PbTiO3/KNbO3 on LaAl0.25Y0.75O3(001) by an ML model of a dielectric-dependent hybrid with spin–orbit coupling (remark: this method failed a lab check) => valence band offset Ev(PbTiO3) − Ev(KNbO3) 0.72 eV
β-AlGaO3–β-Ga2O3 heterointerface (substrate: β-Ga2O3(−201)) by an ML model of a dielectric-dependent hybrid with spin–orbit coupling (remark: this method failed a lab check) => valence band offset Ev(β-AlGaO3) − Ev(β-Ga2O3) -0.18 eV
KTaO3–K0.5Na0.5TaO3 heterointerface (substrate: KTaO3(001)) by an ML model of a dielectric-dependent hybrid with spin–orbit coupling (remark: this method failed a lab check) => valence band offset Ev(KTaO3) − Ev(K0.5Na0.5TaO3) -0.04 eV
β-AlIn0.5Ga0.5O3–β-AlGaO3 heterointerface (substrate: β-Ga2O3(−201)) by an ML model of a dielectric-dependent hybrid with spin–orbit coupling (remark: this method failed a lab check) => valence band offset Ev(β-AlIn0.5Ga0.5O3) − Ev(β-AlGaO3) 0.43 eV
CaHfO3–KTa0.5Nb0.5O3 heterointerface (substrate: AgTaO3(001)) by an ML model of a dielectric-dependent hybrid with spin–orbit coupling (remark: this method failed a lab check) => valence band offset Ev(CaHfO3) − Ev(KTa0.5Nb0.5O3) -0.18 eV
β-AlIn0.25Ga0.75O3/β-Ga2O3 on β-Ga2O3(010) by an ML model of a dielectric-dependent hybrid with spin–orbit coupling (remark: this method failed a lab check) => valence band offset Ev(β-AlIn0.25Ga0.75O3) − Ev(β-Ga2O3) -0.07 eV
AgTa0.25Sb0.75O3–La0.5Y0.5ScO3 heterointerface (substrate: SrTiO3(001)) by an ML model of a dielectric-dependent hybrid with spin–orbit coupling (remark: this method failed a lab check) => valence band offset Ev(AgTa0.25Sb0.75O3) − Ev(La0.5Y0.5ScO3) 0.46 eV
Ba0.5Sr0.5TiO3–BiAlO3 heterointerface (substrate: KNbO3(001)) by an ML model of a dielectric-dependent hybrid with spin–orbit coupling (remark: this method failed a lab check) => valence band offset Ev(Ba0.5Sr0.5TiO3) − Ev(BiAlO3) -0.32 eV
β-AlIn0.5Ga0.5O3–β-Al0.5In0.25Ga1.25O3 heterointerface (substrate: β-Y2O3(010)) by an ML model of a dielectric-dependent hybrid with spin–orbit coupling (remark: this method failed a lab check) => valence band offset Ev(β-AlIn0.5Ga0.5O3) − Ev(β-Al0.5In0.25Ga1.25O3) -0.18 eV
LaAl0.25Lu0.75O3/Y0.5Bi0.5ScO3 on SmScO3(001) by an ML model of a dielectric-dependent hybrid with spin–orbit coupling (remark: this method failed a lab check) => valence band offset Ev(LaAl0.25Lu0.75O3) − Ev(Y0.5Bi0.5ScO3) -0.44 eV
PbTiO3/Y0.5Bi0.5ScO3 on NdScO3(001) by an ML model of a dielectric-dependent hybrid with spin–orbit coupling (remark: this method failed a lab check) => valence band offset Ev(PbTiO3) − Ev(Y0.5Bi0.5ScO3) 0.25 eV
β-Al0.75Ga1.25O3–β-Al1.25In0.25Ga0.5O3 heterointerface (substrate: β-Bi2O3(001)) by an ML model of a dielectric-dependent hybrid with spin–orbit coupling (remark: this method failed a lab check) => valence band offset Ev(β-Al0.75Ga1.25O3) − Ev(β-Al1.25In0.25Ga0.5O3) 0.22 eV